# Machine-learning estimates for known or invented materials (not simulated directly)

We ran ML-r2SCAN on SrPdIn2Sn (I4mm) and found that its ε2 at 0.5 eV excluding the intraband (Drude) term is 24.6.
When Rh2PtAl2 (P4/mbm) is calculated with ML-r2SCAN, the ε2 at 0.5 eV excluding the intraband (Drude) term is 62.
When HfAl6Sc (P4/mmm) is calculated with ML-r2SCAN, the ε2 at 0.5 eV excluding the intraband (Drude) term is 44.1.
We ran ML-r2SCAN on Zr6Cu3P8 (P213) and found that its ε2 at 0.5 eV excluding the intraband (Drude) term is 53.
When YRuAuSi2 (I-4m2) is calculated with ML-r2SCAN, the ε2 at 0.5 eV excluding the intraband (Drude) term is 50.
We ran ML-r2SCAN on Sc3Zr4Si4 (Immm) and found that its ε2 at 0.5 eV excluding the intraband (Drude) term is 53.
When SrCo2BiSi (P-6m2) is calculated with ML-r2SCAN+rVV10, the ε2 at 0.5 eV excluding the intraband (Drude) term is 30.1.
When Hf2GeSe (P63/mmc) is calculated with ML-r2SCAN, the ε2 at 0.5 eV excluding the intraband (Drude) term is 54.
When La6Y9Mg6Rh (Pmc21) is calculated with ML-r2SCAN, the ε2 at 0.5 eV excluding the intraband (Drude) term is 84.
We ran ML-r2SCAN on Ga4Ge2In5 (P2/m) and found that its ε2 at 0.5 eV excluding the intraband (Drude) term is 210.
We ran ML-r2SCAN on ZnPtSi (I41md) and found that its ε2 at 0.5 eV excluding the intraband (Drude) term is 48.
When AgGaSr2 (I4/mmm) is calculated with ML-r2SCAN, the ε2 at 0.5 eV excluding the intraband (Drude) term is 55.
We ran ML-r2SCAN on Nb5BZn2 (P-4m2) and found that its ε2 at 0.5 eV excluding the intraband (Drude) term is 88.
When Mn4Co2Au2NO (P63mc) is calculated with ML-r2SCAN, the ε2 at 0.5 eV excluding the intraband (Drude) term is 45.3.
When CuPd4Pt5 (P4/mmm) is calculated with ML-r2SCAN, the ε2 at 0.5 eV excluding the intraband (Drude) term is 132.
We ran ML-r2SCAN on Rh5Ir4Au (P4/mmm) and found that its ε2 at 0.5 eV excluding the intraband (Drude) term is 209.
We ran ML-r2SCAN on Sr4CaHf (P4/mmm) and found that its ε2 at 0.5 eV excluding the intraband (Drude) term is 54.
We ran ML-r2SCAN on Cu3GeTe2Se2 (C2/m) and found that its ε2 at 0.5 eV excluding the intraband (Drude) term is 20.4.
We ran ML-r2SCAN on Co3PdN (Pm-3m) and found that its ε2 at 0.5 eV excluding the intraband (Drude) term is 42.5.
When Ni2Sn (P-62m) is calculated with ML-r2SCAN, the ε2 at 0.5 eV excluding the intraband (Drude) term is 49.
When Zr2GaP (P21/m) is calculated with ML-r2SCAN, the ε2 at 0.5 eV excluding the intraband (Drude) term is 54.
We ran ML-r2SCAN on Ca3Zn13Cu3Ag2 (C2/m) and found that its ε2 at 0.5 eV excluding the intraband (Drude) term is 139.
When SrAu2BiSe (P21/m) is calculated with ML-r2SCAN+rVV10, the ε2 at 0.5 eV excluding the intraband (Drude) term is 18.3.
When Zn4PtAl2 (C2/m) is calculated with ML-r2SCAN, the ε2 at 0.5 eV excluding the intraband (Drude) term is 42.4.